Estimates for ideal, clean interfaces

ML-estimated r²SCAN+rVV10 gives Pt(001)/Ni2B(112) (remark: this method has passed no lab check, and failed one on pairs that react) a W_sep of 4.27 J/m2.
ML-estimated r²SCAN+rVV10 predicts that Pnma Ir2Si(001) on P63/mmc Ta2GaC(0001) has a W_sep of 5.53 J/m2.
ML-estimated r²SCAN+rVV10 predicts that orthorhombic Ag2SO4(001) covered by fcc Au(100) (remark: this method failed a lab check: work of separation) has a W_sep of 1.1 J/m2.
ML-estimated r²SCAN+rVV10 gives Co(0001)/rutile-type SiO2(110) (remark: this method failed a lab check: a work of adhesion's change between two substrates) a W_sep of 1.16 J/m2.
ML-estimated r²SCAN+rVV10 predicts that P4/mmm TaRu(101) on Pm-3n Cr3Si(110) has a W_sep of 5.53 J/m2.
ML-estimated r²SCAN+rVV10 gives trigonal IrGe4(0001) covered by tetragonal MnIr(101) a W_sep of 3.02 J/m2.
ML-estimated r²SCAN+rVV10 predicts that tetragonal Nb5Si3(110) covered by hexagonal SrPd5(11-21) has a W_sep of 3.84 J/m2.
ML-estimated r²SCAN+rVV10 gives CuAu(101)/polar orthorhombic hafnia-type HfO2(110) (remark: this method failed a lab check: a work of adhesion's change between two substrates) a W_sep of 1.24 J/m2.
ML-estimated r²SCAN+rVV10 gives bcc Na(110) covered by orthorhombic YGe3(001) a W_sep of 1.13 J/m2.
ML-estimated r²SCAN+rVV10 gives fcc Rh(100) covered by cubic YPd3(100) a W_sep of 4.05 J/m2.
ML-estimated r²SCAN+rVV10 predicts that bcc Na(110) covered by fcc Pd(100) has a W_sep of 1.89 J/m2.
ML-estimated r²SCAN+rVV10 predicts that Na(110) on Zr-ended SrZrO3(101) (orthorhombic perovskite structure) (remark: this method failed a lab check: a work of adhesion's change between two substrates) has a W_sep of 0.72 J/m2.